Machine-learning estimates, not calculations

crystal; method; remark; result
film of Ba(110) on Ti-terminated Ti2AlC(0001) (211 MAX structure); estimated r²SCAN+rVV10; this method has passed no lab check, and failed one on pairs that react; ideal work of separation (W_sep) 1.8 J/m2
FeRh(100) (Pm-3m)/ScAlN2(100) (Pmc2_1) [wurtzite (11-20)] interface; estimated r²SCAN+rVV10; this method failed a lab check: work of separation; separation work 2.61 J/m2
PdCoO2(01-12) (R-3m)/Ti3AlC(100) (Pm-3m) interface; estimated r²SCAN+rVV10; -; separation work 3.46 J/m2
I4/mmm MoSi2(001) on Pbca HfO2(010); estimated r²SCAN+rVV10; this method failed a lab check: work of separation; separation work 1.92 J/m2
Co2FeGa(111) (Fm-3m)/Cs2GeF6(111) (Fm-3m) interface; estimated r²SCAN+rVV10; this method failed a lab check: work of separation; separation work 0.31 J/m2
film of Ru(0001) on YTaO4(010) (M′-fergusonite structure); estimated r²SCAN+rVV10; this method failed a lab check: a work of adhesion's change between two substrates; ideal work of separation (W_sep) 1 J/m2
HfPdSn(110) (F-43m)/Cu2GeS3(010) (Cc) interface; estimated r²SCAN+rVV10; -; separation work 1.95 J/m2
ScAlO3(001) (Pnma)/GdAlO3(001) (Pnma) interface; estimated r²SCAN+rVV10; -; separation work 3.93 J/m2
P4/nmm InBi(102) on I-4 Ti3Ge(101); estimated r²SCAN+rVV10; -; separation work 2.12 J/m2
R-3m Bi3Se4(0001) on Fm-3m NbN(100); estimated r²SCAN+rVV10; -; separation work 1.33 J/m2
film of Sr(001) on B-terminated HfB2(0001) (aluminium diboride structure); estimated r²SCAN+rVV10; this method has passed no lab check, and failed one on pairs that react; ideal work of separation (W_sep) 2.97 J/m2
P63/mmc Cd(0001) on Pnma Pt3Ge2(100); estimated r²SCAN+rVV10; -; separation work 2.27 J/m2
TaO2(100) (P4_2/mnm)/SiO2(10-11) (P3_221) interface; estimated r²SCAN+rVV10; this method failed a lab check: work of separation; separation work 2.45 J/m2
Hf2Ge(101) (I4/mcm)/K(100) (Im-3m) interface; estimated r²SCAN+rVV10; -; separation work 0.68 J/m2
Fe3O4(111) (Fd-3m)/Be(0001) (P6_3/mmc) interface; estimated r²SCAN+rVV10; -; separation work 2.38 J/m2
Zr2Si(001) (I4/mcm)/V3B4(001) (Immm) interface; estimated r²SCAN+rVV10; -; separation work 5.33 J/m2
YSe(100) (Fm-3m)/ScAlN2(010) (Pmc2_1) [wurtzite (10-10)] interface; estimated r²SCAN+rVV10; this method failed a lab check: work of separation; separation work 1.42 J/m2
Mo3B2(110) (P4/mbm)/Nb3Sn(110) (Pm-3n) interface; estimated r²SCAN+rVV10; -; separation work 6.1 J/m2
film of In(101) on Ta2Si(101) (CuAl2 structure); estimated r²SCAN+rVV10; this method has passed no lab check, and failed one on pairs that react; ideal work of separation (W_sep) 2.25 J/m2
P-3m1 CaMg2Sb2(0001) on C2/c Nb2O5(100); estimated r²SCAN+rVV10; -; separation work 0.9 J/m2
I4/mcm Zr2Ni(101) on P4/nmm PrOI(001); estimated r²SCAN+rVV10; this method failed a lab check: work of separation; separation work 0.55 J/m2
Pm-3m RbGeI3(110) on Pm-3m K3OI(110); estimated r²SCAN+rVV10; -; separation work 0.22 J/m2
Pm-3m Ni3Ge(110) on R-3c Ni3C(01-12); estimated r²SCAN+rVV10; -; separation work 4.53 J/m2
P-31m Ta2N(0001) on I-42d CuInTe2(110); estimated r²SCAN+rVV10; this method failed a lab check: work of separation; separation work 2.58 J/m2
film of RuAl(110) on ZnTiO3(0001) (ilmenite structure); estimated r²SCAN+rVV10; this method failed a lab check: a work of adhesion's change between two substrates; ideal work of separation (W_sep) 1.28 J/m2
TiNiSn(110) (F-43m)/NdOCl(001) (P4/nmm) interface; estimated r²SCAN+rVV10; -; separation work 0.62 J/m2
Ru(10-10) (P6_3/mmc)/Pb2ZrTiO6(110) (I4mm) [perovskite (100)] interface; estimated r²SCAN+rVV10; this method failed a lab check: work of separation; separation work 2.13 J/m2
I4/mmm Y2BiO2(101) on Cc Ga2S3(010); estimated r²SCAN+rVV10; this method failed a lab check: work of separation; separation work 1.22 J/m2
MoSi2(001) (I4/mmm)/HgCdO2(11-1) (C2/m) interface; estimated r²SCAN+rVV10; this method failed a lab check: work of separation; separation work 2.28 J/m2
R-3m Al4C3(0001) on Fm-3m CsF(100); estimated r²SCAN+rVV10; -; separation work 0.61 J/m2
BeTe(110) (F-43m)/LuVO4(100) (I4_1/amd) interface; estimated r²SCAN+rVV10; -; separation work 0.46 J/m2
TaB2(10-11) (P6/mmm)/HfO2(111) (Fm-3m) interface; estimated r²SCAN+rVV10; this method failed a lab check: work of separation; separation work 0.99 J/m2